Machine-learning estimates, not calculations

Formula; Space group; Case; Functional; Result
wurtzite GaN; P63mc; B on Ga's site next to interstitial K; surrogate HSE06; complex binding energy for p-type limit, EF = Ev (positive = bound) 0.29 eV
monoclinic hafnium dioxide; -; oxygen monovacancy paired with a boron atom occupying a hafnium lattice site; ML-estimated HSE06; complex binding energy for (B(Hf)–V(O))^{••} formed from B(Hf)^{×} + V(O)^{••} (positive = bound) 1.46 eV
zinc(II) selenide; F-43m; vacancy-assisted diffusion of substitutional sulfur on selenium sites, zinc-blende, -2 charge state; ML-r2SCAN; migration barrier 2.5 eV
diamond cubic Si; Fd-3m; O on Si's site next to Zn on Si's site; ML-estimated HSE06; complex binding energy for neutral defects (positive = bound) 3.04 eV